None of the values below was calculated or measured; each is a machine-learned estimate of what the named method would yield. Some random noise has been added.

In this work, the best-site segregation energy (interface minus semiconductor interior) for Ti at an interstitial site at the interface that Si(110) forms with NbPt2 (remark: an idealized interface) at the estimated r2SCAN level is -1.93 eV.
In the estimated HSE06 description of the first-neighbour pair formed by substitutional Na on the Ti site and one P atom in place of a host Ti atom in rutile TiO2, the pair binding strength (energy by which the neutral pair lies below its separate neutral constituents) is about 3.6 eV.
Estimated HSE06 neutral-state binding energy for the centre in ZnTe resulting from the capture of a single Ru interstitial by a single Zn vacancy: 3.6 eV.
Q: What is the estimated HSE06 binding energy (neutral pair relative to its separate neutral parts, positive if bound) for a pair of adjacent defects in silicon comprising S on the Si sublattice and Au at an interstitial site? A: 1.6 eV.
The entry for Cr(110)/rock salt-type VN(110) with 8.4 atoms/nm² of S between film and substrate (remark: not checked against measurements) records the estimated r2SCAN relaxed work of adhesion as 0.7 J/m2.
We consider one B atom in an interstitial position with a single Sb atom replacing Al as its nearest neighbour in rhombohedral LaAlO3 (remark: all defects neutral), for which the estimated HSE06 pairwise binding energy is 0.3 eV.
In the estimated HSE06 description of silicon containing an interstitial Fe atom attached to a vacancy decorated with four Be on adjacent substitutional sites (remark: all defects neutral), the interstitial trapping energy is about 2.29 eV.
At the estimated HSE06 level, the complex binding energy (sum of the two neutral formation energies minus that of the neutral pair) for interstitial Ru immediately neighbouring Bi on the Ge sublattice in SiGe, ordered as zinc blende (the real alloy is random) is about 0.54 eV.
For the nearest-neighbour configuration of the Sc-on-Al substitution and P substituting for O in θ-Al2O3, we find the estimated HSE06 binding energy (drop in energy from two distant neutral defects to one neutral pair) to be -0.3 eV.
Within estimated r2SCAN, the film-substrate work of separation (including relaxation, with the impurity remaining on the surface where it is more stable) for the Pd(001)/MoC(10-10) (tungsten carbide structure) junction incorporating 2.7e14 atoms/cm² of S (remark: not checked against measurements) comes to 1.97 J/m².
For reference, the estimated HSE06 pair binding strength (energy by which the neutral pair lies below its separate neutral constituents) for Ta at an interstitial site as a nearest neighbour of substitutional As on the O site in rutile GeO2 is 2.2 eV.
Based on estimated HSE06, the pairing energy (isolated neutral defects minus neutral pair, positive if bound) for the vanadium interstitial directly beside the Ru_Si substitutional defect in silicon is estimated at 2.2 eV.
What does estimated HSE06 give for the pair dissociation energy (energy needed to split the neutral pair into isolated neutral defects) of a pair of adjacent defects in InGaAs2 (P-4m2) comprising Ca at a site normally held by In and Au on the Ga sublattice? about 0.3 eV.
Within the estimated HSE06 approximation, the pairwise binding energy for the F_N substitutional defect adjacent to the Se-on-N substitution in BN (P63/mmc) (remark: all defects neutral) takes the value 2.09 eV.
Entry for a single Ga vacancy next to As occupying one Zn site in crystalline InGaZnO4, with Ga and Zn ordered in rows: estimated HSE06 pairing energy (isolated neutral defects minus neutral pair, positive if bound) = about 5.59 eV.
Density functional theory with estimated HSE06 puts the defect-defect binding energy for Br substituting for Te and the B_Zn substitutional defect on neighbouring sites in zinc-blende ZnTe (remark: all defects neutral) at 0.14 eV.
